# A fitted model's guesses

At the ML-r2SCAN meta-GGA level, crystalline Rh3Hf on amorphous ZrO2 (remark: a learned potential made the glass; this method failed a lab check) shows an effective work function of 4.28 eV.

At the ML-r2SCAN, quasi-harmonic to first order level, cubic Al2Ge3 (Fm-3m, #225) shows a mean linear thermal expansion at 300 K by r2SCAN of 11.0 10⁻⁶/K.

According to ML-r2SCAN meta-GGA, Cu alloyed with N (T = 900 K) has a free energy of segregation to grain boundaries of -0.56 eV.

At the ML-r2SCAN meta-GGA level, tetragonal Rh6MgY5 (P-4n2, #118) shows a bulk modulus of 114 GPa.

According to ML-r2SCAN with HSE06 band edges, Mo3S4 on a ZnTe(001) substrate (remark: this method failed a lab check) has an electron barrier of 1.49 eV.

According to ML-r2SCAN+rVV10, the hexagonal BN(0001)/cubic PbSe(100) interface, lattice match 4 (remark: this method failed a lab check) has a work of separation of 0.34 J/m².

According to ML-RPBE, the tetragonal Al8Ag4Rb(110) surface (I4/mmm, #139) has an adsorption energy of N by RPBE of -0.73 eV.

According to ML-r2SCAN+rVV10, the CsCl-type NdZn(110)/tetragonal TeO2(101) interface, lattice match 2 (remark: this method failed a lab check) has a work of separation of 3.23 J/m².